Predictions of a model fitted to DFT for materials that may not exist (not calculations).

## Au2BaP4 (Fddd), temperature: 300
ML-DFT-r2SCAN results
directionally averaged lattice thermal conductivity κ_l at 300 K for a monoisotopic composition (Peierls–Boltzmann equation, r2SCAN): 3.01 W m-1 K-1

## MoErB4 (Pbam), temperature: 300
ML-DFT-r2SCAN results
directionally averaged lattice thermal conductivity κ_l at 300 K for a monoisotopic composition (Peierls–Boltzmann equation, r2SCAN): 38 W m-1 K-1